Surrogate-model predictions

Q: What does ML-r²SCAN+rVV10 give for P6/mmm YSi2(10-11) on Pbam Y4C5(100)?
A: The ideal work of separation is 1.25 J/m².

Task: estimate the ML-r²SCAN+rVV10 result for orthorhombic barium chloride (001) covered by rhombohedral strontium nitride iodide (11-20).
Answer: ideal work of separation 0.56 J/m²

Task: estimate the ML-r²SCAN+rVV10 result for ferroelectric orthorhombic zirconia(110) covered by hexagonal NdGa<sub>2</sub>(10-12) (remark: this method failed a lab check: work of separation).
Answer: ideal work of separation 1.83 J/m²

Q: What does ML-r²SCAN+rVV10 give for monoclinic SrGa<sub>4</sub>O<sub>7</sub>(100) covered by hexagonal magnesium(10-11) (remark: this method failed a lab check: work of separation)?
A: The ideal work of separation is 2.05 J/m².

Task: estimate the ML-r²SCAN+rVV10 result for hexagonal tungsten carbide (11-20) covered by D03 LaMg<sub>3</sub>(110).
Answer: ideal work of separation 3.18 J/m²

Q: What does ML-r²SCAN+rVV10 give for cubic potassium chloride (100) covered by rhombohedral Ba<sub>2</sub>BiSbO<sub>6</sub>(01-12)?
A: The ideal work of separation is 0.43 J/m².

Task: estimate the ML-r²SCAN+rVV10 result for rhombohedral RbLuO<sub>2</sub>(10-14) covered by cubic ruthenium aluminide (110) (remark: this method failed a lab check: work of separation).
Answer: ideal work of separation 0.87 J/m²

Task: estimate the ML-r²SCAN+rVV10 result for tetragonal zirconia(101) covered by orthorhombic Pt<sub>3</sub>Ge<sub>2</sub>(001) (remark: this method failed a lab check: work of separation).
Answer: ideal work of separation 0.65 J/m²

Q: What does ML-r²SCAN+rVV10 give for cubic potassium chloride (100) covered by monoclinic boron carbide (010)?
A: The ideal work of separation is 0.3 J/m².

Task: estimate the ML-r²SCAN+rVV10 result for fcc thorium(110) covered by cubic LaMg<sub>2</sub>(110).
Answer: ideal work of separation 2.07 J/m²

Task: estimate the ML-r²SCAN+rVV10 result for I4/mcm W2B(101) on P42/mnm TaO2(110).
Answer: ideal work of separation 2.55 J/m²

Q: What does ML-r²SCAN+rVV10 give for Fm-3m LaBi(100) on Fm-3m Ag(111)?
A: The ideal work of separation is 1.27 J/m².

Q: What does ML-r²SCAN+rVV10 give for Pm-3m Ti3AlN(110) on P4/mmm PdHg(101)?
A: The ideal work of separation is 3.36 J/m².

Q: What does ML-r²SCAN+rVV10 give for hexagonal cobalt(10-10) covered by orthorhombic chromium monoboride (021)?
A: The ideal work of separation is 5.89 J/m².

Task: estimate the ML-r²SCAN+rVV10 result for Pm-3m TiTc(111) on Cmcm DyCl3(010) (remark: this method failed a lab check: work of separation).
Answer: ideal work of separation 1.17 J/m²

Q: What does ML-r²SCAN+rVV10 give for cubic HfPdSn(100) covered by hexagonal ruthenium(10-10) (remark: this method failed a lab check: work of separation)?
A: The ideal work of separation is 4.19 J/m².